AuPd4Sb3 (Imm2, no. 44)
functional: ML-r2SCAN meta-GGA
interband ε2 at 0.75 eV: 58

AuSb4Te7 (P-3m1, no. 164)
functional: ML-r2SCAN meta-GGA
interband ε2 at 0.75 eV: 28.2

Ni3Sc2ThYZn4 (I4/mmm, no. 139)
functional: ML-r2SCAN meta-GGA
interband ε2 at 0.75 eV: 48.8

AlBaSrZn (R3m, no. 160)
functional: ML-r2SCAN+rVV10
interband ε2 at 0.75 eV: 37.3